Surrogate-model predictions

Within ML-estimated DFT-HSE06, oxygen replacing tellurium adjacent to a tellurium monovacancy in cadmium telluride (CdTe) (remark: shallow levels aren't counted) is found to have a transition level below conduction band (+2/0) of 0.44 eV.
Germanium replacing silicon adjacent to manganese replacing carbon in 3C-SiC [F-43m] was studied in ML-predicted DFT-HSE06, where its binding energy (positive if they attract) (Fermi level at the conduction band's bottom) equals 0.15 eV.
Within ML-estimated DFT-HSE06, niobium replacing yttrium adjacent to an interstitial nitrogen atom in cubic Y2O3 [Ia-3] is found to have a binding energy (positive if they attract) (Nb_Y(+1) + N_i(-1) → Nb_Y–N_i(0)) of 1.63 eV.
Within estimated DFT-r2SCAN, silicon-vacancy-assisted migration of silicon-site calcium in fluorite-type NiSi2 [Fm-3m] is found to have a migration barrier of 1.93 eV.